Y3Mg2Nb3O14 (space group R-3m) was studied in ML-hybrid DFT (HSE06), where its electronic dielectric constant equals 4.3.
SrInNbO5 (strontium indium niobium oxide) (space group C2/c) was studied in ML-hybrid DFT (HSE06), where its electronic dielectric constant equals 3.9.
Within ML-hybrid DFT (HSE06), Li3CsO2 (lithium cesium oxide) (space group Pnma) is found to have an electronic dielectric constant of 3.1.
AgCuRh2S4 (silver copper rhodium sulfide) (space group Cc) was studied in ML-DFT (r2SCAN), where its electronic part of the relative permittivity at the r²SCAN level equals 17.
Cs8AuLu3Bi5Al3 (space group P63) was studied in ML-DFT (r2SCAN), where its electronic part of the relative permittivity at the r²SCAN level equals 6.9.
Within ML-DFT (r2SCAN), Mn2Zr3O8 (manganese zirconium oxide) (space group C2/c) is found to have an electronic dielectric constant of 4.5.
C6H20N2O9Pt (space group P-1) was studied in ML-hybrid DFT (HSE06), where its electronic dielectric constant equals 2.5.
Within ML-DFT (r2SCAN), SrS2O6 (space group R-3m) is found to have an electronic dielectric constant of 2.5.
Within ML-DFT (r2SCAN), LiZnGaP2 (lithium zinc gallium phosphide) (space group P-4m2) is found to have an electronic part of the relative permittivity at the r²SCAN level of 10.
Ba2SnO4 (barium tin oxide) (space group Fddd) was studied in ML-DFT (r2SCAN), where its electronic dielectric constant equals 3.4.
Within ML-hybrid DFT (HSE06), CaWNF5 (space group P21) is found to have an electronic dielectric constant of 2.4.
SrGe4O9 (space group P321) was studied in ML-hybrid DFT (HSE06), where its electronic dielectric constant equals 3.1.
Within ML-r2SCAN+U and HSE06, NaFe(SeO4)2 (space group R3) is found to have an electronic dielectric constant of 3.1.
Within ML-DFT (r2SCAN), ZnScInO4 (space group R3m) is found to have an electronic dielectric constant of 4.2.
RhS2 (rhodium sulfide) (space group Pnma) was studied in ML-hybrid DFT (HSE06), where its electronic dielectric constant equals 14.
Within ML-r2SCAN and r2SCAN+rVV10, Ba4BeZnSi4S14 (space group P21/m) is found to have an electronic dielectric constant of 4.6.
WAs2Se2 (space group P3m1) was studied in ML-DFT (r2SCAN), where its electronic part of the relative permittivity at the r²SCAN level equals 12.
Os3Ga2Ge3 (osmium gallium germanide) (space group P-4n2) was studied in ML-hybrid DFT (HSE06), where its electronic dielectric constant equals 19.
CsHoS2 (space group R-3m) was studied in ML-DFT (r2SCAN), where its electronic dielectric constant equals 4.7.
CdSnO3 (cadmium tin oxide) (space group P-1) was studied in ML-r2SCAN+U and HSE06, where its electronic dielectric constant equals 4.0.
NaMg(SeO4)F (space group P1) was studied in ML-DFT (r2SCAN), where its electronic dielectric constant equals 2.4.
HgSiO3 (space group Pmma) was studied in ML-PBEsol+U, where its electronic dielectric constant equals 3.7.
Mg2ZrO4 (magnesium zirconium oxide) (space group C2/m) was studied in ML-DFT (r2SCAN), where its electronic dielectric constant equals 3.3.
Within ML-hybrid DFT (HSE06), CsKZrCu3F12 (space group P1) is found to have an electronic dielectric constant of 2.3.
Within ML-DFT (r2SCAN), LuWO4Cl (space group P-1) is found to have an electronic part of the relative permittivity at the r²SCAN level of 3.4.
Ca3Mg3InCo3O12 (space group C2) was studied in ML-hybrid DFT (HSE06), where its electronic dielectric constant equals 4.1.
Ag2CdP8 (silver cadmium phosphide) (space group P21/c) was studied in ML-DFT (r2SCAN), where its electronic part of the relative permittivity at the r²SCAN level equals 12.
Within ML-hybrid DFT (HSE06), ZnWN2 (zinc tungsten nitride) (space group P63/mmc) is found to have an electronic dielectric constant of 11.
Within ML-DFT (r2SCAN), Ag2HgGeTeS3 (space group Cm) is found to have an electronic dielectric constant of 9.
Within ML-DFT (r2SCAN), Li3IrH6 (lithium iridium hydride) (space group P-31m) is found to have an electronic part of the relative permittivity at the r²SCAN level of 3.6.
Within ML-hybrid DFT (HSE06), CaH2At2 (space group P3m1) is found to have an electronic dielectric constant of 3.9.
Within ML-DFT (r2SCAN), SrAsO3 (space group P1) is found to have an electronic dielectric constant of 3.0.